Surrogate-model predictions for possibly hypothetical materials

Tm2Sn2O7 (Fd-3m), interstitial Sn, in the growth that favours it most by ML-r2SCAN with HSE06 band edges (remark: further charges may be stable) → formation energy with Fermi level in mid gap 4.0 eV
BiCuBa2 (P21/m), K on Ba's site, in the growth that favours it most by ML-r2SCAN+rVV10 with HSE06 band edges (remark: further charges may be stable) → formation energy with Fermi level in mid gap 0.5 eV
Ag$_3$PSe$_4$ (Pmn2$_1$, no. 31), O$_{Se}$ center, in the growth that favours it most by ML-r2SCAN with HSE06 band edges (remark: further charges may be stable) → formation energy with Fermi level in mid gap 0.6 eV
TeS (F-43m), interstitial Te, in the growth that favours it most by ML-r2SCAN+rVV10 with HSE06 band edges (remark: further charges may be stable) → formation energy with Fermi level in mid gap 1.0 eV
InS (R3m, no. 160), N$_{S}$ center, in the growth that favours it most by ML-r2SCAN+rVV10 with HSE06 band edges (remark: further charges may be stable) → formation energy with Fermi level in mid gap 2.4 eV
CaAlTeO4F (C2/c), Te vacancy, in the growth that favours it most by ML-r2SCAN with HSE06 band edges (remark: further charges may be stable) → formation energy with Fermi level in mid gap 4.7 eV
Al$_2$Se$_3$ (Cc, no. 9), F$_{Se}$ center, in the growth that favours it most by ML-r2SCAN with HSE06 band edges (remark: further charges may be stable) → formation energy with Fermi level in mid gap 1.2 eV
RbSb2 (C2/m), As on Sb's site, in the growth that favours it most by ML-r2SCAN+rVV10 with HSE06 band edges (remark: further charges may be stable) → formation energy with Fermi level in mid gap 0.0 eV
Sr$_4$CoTe$_3$Se$_2$ (P4/mmm, no. 123), Na$_{Sr}$ center, in the growth that favours it most by ML-r2SCAN with HSE06 band edges (remark: further charges may be stable) → formation energy with Fermi level in mid gap 0.2 eV
Sr$_7$CaSn$_8$F$_{48}$ (Fm$\bar{3}$m, no. 225), Co$_{i}$ center, in the growth that favours it most by ML-r2SCAN with HSE06 band edges (remark: further charges may be stable) → formation energy with Fermi level in mid gap 0.6 eV
Hf$_2$TeS$_6$ (C2/m, no. 12), Zn$_{Hf}$ center, in the growth that favours it most by ML-r2SCAN+rVV10 with HSE06 band edges (remark: further charges may be stable) → formation energy with Fermi level in mid gap 1.0 eV
InAlSeS$_2$ (Cmc2$_1$, no. 36), N$_{Se}$ center, in the growth that favours it most by ML-r2SCAN with HSE06 band edges (remark: further charges may be stable) → formation energy with Fermi level in mid gap 2.3 eV
CuSbSe2 (Pnma), Cr on Cu's site, in the growth that favours it most by ML-r2SCAN+rVV10 with HSE06 band edges (remark: further charges may be stable) → formation energy with Fermi level in mid gap 1.6 eV
BaSnAs2 (I4/mcm), C on As's site by an ML model of the study of a defect (r2SCAN, against HSE06's band edges) (remark: further charges may be stable) → defect's formation energy in mid-gap, under the growth that favours it 3.4 eV
Ga3AlP4 (I-42m), Mn on Ga's site by an ML model of the study of a defect (r2SCAN, against HSE06's band edges) (remark: further charges may be stable) → defect's formation energy in mid-gap, under the growth that favours it 0.6 eV
InSe (C2/m), interstitial Na, in the growth that favours it most by ML-r2SCAN with HSE06 band edges (remark: further charges may be stable) → formation energy with Fermi level in mid gap 0.5 eV